AgUAsO6 (space group P21/c) | ML-DFT (r2SCAN) | hole mass 9 m_e
InAs/In₀.₂₅Al₀.₇₅As₀.₆₂₅Sb₀.₃₇₅ heterostructure, strained to InAs (001) | ML-HSE06 + SOC (remark: this method failed a lab check) | hole barrier from the first layer into the second -0.1 eV
Be₄MoN₄ (space group P6₃mc), Mo interstitial migration, ion charge: 3, path: the easiest | ML-r2SCAN on a learned potential's paths | migration barrier 1.5 eV
Zr₂TeC (space group P6₃/mmc), (101̄2) face | ML-DFT (r2SCAN) | work function 3.1 eV
Sr₂Sm₆Mg₃Ru₃O₂₀ (space group P1) | ML-PBEsol+U | static dielectric constant 22
Fm3̄m BaO(100) with a Fd3̄m La₂Hf₂O₇(110) overlayer | ML-r2SCAN+rVV10 (remark: this method failed a lab check) | work of separation 0.8 J/m²
Sr₂Zn₃F₁₀ (space group C2/m) | ML-DFT (r2SCAN) | hole mass 6 m_e
Co5Ge (space group P-3m1), (11-20) surface | ML-DFT (r2SCAN) | work function 4.8 eV